Surrogate-model predictions

## WB2(0001) [P6_3/mmc]/AuZn(111) [Pm-3m] stack
estimated r2SCAN+rVV10 results
interfacial work of separation: 3.3 J/m2

## P63/mmc Lu(10-11) on P6/mmm LaCu2(10-11)
estimated r2SCAN+rVV10 results
interfacial work of separation: 2.3 J/m2

## Nb3Au(111) [Pm-3n]/W(111) [Pm-3n] stack
estimated r2SCAN+rVV10 results
interfacial work of separation: 6.4 J/m2

## Nb3Se4(10-10) [P6_3/m]/Ni2In3(10-10) [P-3m1] stack
estimated r2SCAN+rVV10 results
interfacial work of separation: 1.5 J/m2

## ZrNi3(10-10) [P6_3/mmc]/MgPd(110) [Pm-3m] stack
estimated r2SCAN+rVV10 results
interfacial work of separation: 3.2 J/m2

## NbSi2(10-10) [P6_222]/CsPbBr3(110) [Pm-3m] stack
estimated r2SCAN+rVV10 results
remark: this method failed a lab check: work of separation
interfacial work of separation: 1.1 J/m2

## K2PtS2(001) [Immm]/CuI(10-10) [P6_3mc] stack
estimated r2SCAN+rVV10 results
interfacial work of separation: 0.4 J/m2

## CoAl(110) on MgGa2O4(001) (spinel structure)
estimated r2SCAN+rVV10 results
remark: this method failed a lab check: a work of adhesion's change between two substrates
interfacial work of separation: 0.9 J/m2

## P63/mmc Sm(0001) on I4122 CdAs2(100)
estimated r2SCAN+rVV10 results
remark: this method failed a lab check: work of separation
interfacial work of separation: 2 J/m2

## Fm-3m CaTe(100) on I-42m Cu2HgSiTe4(001)
estimated r2SCAN+rVV10 results
interfacial work of separation: 0.6 J/m2

## Pm-3m SrTiO3(100) on Fd-3m CoAl2O4(100)
estimated r2SCAN+rVV10 results
interfacial work of separation: 2.4 J/m2

## Nb3S4(10-10) [P6_3/m]/CsPbBr3(110) [Pm-3m] stack
estimated r2SCAN+rVV10 results
remark: this method failed a lab check: work of separation
interfacial work of separation: 0.9 J/m2

## F-43m ScPdSb(110) on P63/mmc BN(0001)
estimated r2SCAN+rVV10 results
interfacial work of separation: 0.4 J/m2

## ZrIr3(100) [Pm-3m]/LaAlO3(01-12) [R-3c] stack
estimated r2SCAN+rVV10 results
remark: this method failed a lab check: work of separation
interfacial work of separation: 1.8 J/m2

## Fe(110) on Si2N2O(010) (sinoite structure)
estimated r2SCAN+rVV10 results
remark: this method failed its lab check
interfacial work of separation: 2.7 J/m2

## TlF(100) [Pbcm]/CuBS2(101) [I-42d] stack
estimated r2SCAN+rVV10 results
interfacial work of separation: 0.4 J/m2